Estimates from a network trained on simulations.

[ML-r2SCAN+rVV10] C8H5BrO3 (P-42m): effective hole mass = 6 m_0
[ML-r2SCAN+rVV10] VSb2Se4 (C2/m): effective hole mass = 2.6 m_0
[ML-r2SCAN+rVV10] C18H14Te (C2/c): effective hole mass = 6 m_0
[ML-DFT (r2SCAN)] MgAc2S4 (Cm): effective hole mass = 1.1 m_0
[ML-DFT (r2SCAN)] CuMgF4 (I-4): effective hole mass = 25 m_0
[ML-r2SCAN+rVV10] C30H26F8S2 (P-1): effective hole mass = 7 m_0
[ML-DFT (r2SCAN)] La2Cd2AsPO2 (P4mm): effective hole mass = 0.5 m_0
[ML-r2SCAN+U] Rb4Tl2Zn3Ge3F18 (Fm-3m): effective hole mass = 1.3 m_0
[ML-r2SCAN+rVV10] RbK2Ag3P2 (R-3m): effective hole mass = 0.9 m_0
[ML-DFT (r2SCAN)] SrY2RhO6 (P21/c): effective hole mass = 6 m_0
[ML-DFT (r2SCAN)] Sc2(HPO3)3 (C2): effective hole mass = 7 m_0
[ML-r2SCAN+rVV10] B7H2C2N (P21/c): effective hole mass = 1.4 m_0
[ML-DFT (r2SCAN)] NaGdLu2Nb2O10 (P4/mmm): effective hole mass = 1.8 m_0
[ML-r2SCAN+rVV10] CaAl2SnAs4 (I-42m): effective hole mass = 0.6 m_0
[ML-r2SCAN+rVV10] PaS2I (Pmmn): effective hole mass = 0.8 m_0
[ML-r2SCAN+rVV10] Ba2MgP2 (Ibam): effective hole mass = 0.6 m_0
[ML-r2SCAN+rVV10] K6Ca5Sn14Se12S12 (P-1): effective hole mass = 1.3 m_0
[ML-r2SCAN+rVV10] antifluorite Na2Po: effective hole mass = 1.8 m_0
[ML-DFT (r2SCAN)] NaMg2MoO6 (P21/c): effective hole mass = 10 m_0
[ML-r2SCAN+rVV10] Zn4Sb2Te3 (P-4m2): effective hole mass = 0.4 m_0
[ML-r2SCAN+rVV10] Li2Mg22N7F25 (Amm2): effective hole mass = 3 m_0
[ML-r2SCAN+rVV10] Li16HfZr3S16 (P-1): effective hole mass = 1.1 m_0
[ML-DFT (r2SCAN)] Ba3CaF8 (I4/mmm): effective hole mass = 5 m_0
[ML-r2SCAN+rVV10] RbLiMnSe2 (I-4m2): effective hole mass = 1.7 m_0
[ML-r2SCAN+rVV10] Ba3CeS7 (Imm2): effective hole mass = 2.2 m_0
[ML-r2SCAN+rVV10] CdGePb4Br12 (P-31m): effective hole mass = 2.4 m_0
[ML-DFT (r2SCAN)] NaAsV2O8 (C2/m): effective hole mass = 2.7 m_0
[ML-r2SCAN+rVV10] Ba2InNbO6 (P4mm): effective hole mass = 1.5 m_0
[ML-DFT (r2SCAN)] Pd2RuF8 (C2/m): effective hole mass = 6 m_0
[ML-DFT (r2SCAN)] CuGdO2 (R-3m): effective hole mass = 3.2 m_0
[ML-DFT (r2SCAN)] KLi3MoO5 (C2/m): effective hole mass = 4 m_0
[ML-r2SCAN+rVV10] C9H8AuN5O3S2 (P21): effective hole mass = 6 m_0